Learned estimates of DFT results for materials that may not exist.

[ML-r2SCAN meta-GGA] Al2Ti2TaSbO12 (Cm): estimated minimum direct band gap = 2.53 eV
[ML-r2SCANh] HgGa2S4 (I-4): estimated minimum direct band gap = 2.73 eV
[ML-HSE06 hybrid DFT] MgNi4O5(O2)2 (P2/c): estimated minimum direct band gap = 2.34 eV
[ML-r2SCAN+rVV10] K4GaBr5 (I4): estimated minimum direct band gap = 3.93 eV
[ML-r2SCAN+U+rVV10] NiZnSnO5 (Pna21): estimated minimum direct band gap = 0.89 eV
[ML-r2SCAN meta-GGA] TaO(SbO4) (Pnma): estimated minimum direct band gap = 3.12 eV
[ML-HSE06 hybrid DFT] Tl3BiCl6 (P42/m): estimated minimum direct band gap = 3.66 eV
[ML-HSE06 hybrid DFT] Ba8Sb4O17 (Cm): estimated minimum direct band gap = 3.46 eV
[ML-r2SCAN meta-GGA] Zr3WN6 (P-1): estimated minimum direct band gap = 1.86 eV
[ML-r2SCAN meta-GGA] PrPa2B2AsO12 (C2) (remark: 4f levels left out): estimated minimum direct band gap = 3.09 eV
[ML-HSE06+D3] MgGa2Se4 (magnesium gallium selenide) (R-3m): estimated minimum direct band gap = 1.37 eV
[ML-r2SCAN+U+rVV10] AgMnO2 (P21/c): estimated minimum direct band gap = 1.28 eV
[ML-r2SCAN+rVV10] Cs2OsI2Br4 (I4/mmm): estimated minimum direct band gap = 0.48 eV
[ML-HSE06 hybrid DFT] N12H18 (P-62c): estimated minimum direct band gap = 5.03 eV
[ML-HSE06 hybrid DFT] MgB36N36 (P-3m1): estimated minimum direct band gap = 3.33 eV
[ML-HSE06 hybrid DFT] KGaCr2O8 (C2/m): estimated minimum direct band gap = 3.78 eV
[ML-HSE06 hybrid DFT] Ta10Co20Se27S18 (Cc): estimated minimum direct band gap = 1.44 eV
[ML-r2SCAN meta-GGA] Cs2KGdF6 (I4/m): estimated minimum direct band gap = 6.75 eV
[ML-HSE06 hybrid DFT] CsPuF5 (C2/c): estimated minimum direct band gap = 3.83 eV
[ML-HSE06 hybrid DFT] NaMnCl4 (C2/c): estimated minimum direct band gap = 2.54 eV
[ML-HSE06 hybrid DFT] RbLiBaCl4 (P21/m): estimated minimum direct band gap = 6.46 eV
[ML-HSE06 hybrid DFT] Ca2AlFe3As2O8 (C2): estimated minimum direct band gap = 1.83 eV
[ML-HSE06 hybrid DFT] PbTb2Se4 (P2/m) (remark: 4f levels left out): estimated minimum direct band gap = 2.38 eV
[ML-r2SCAN meta-GGA] TiSn4O10 (P-421m): estimated minimum direct band gap = 2.46 eV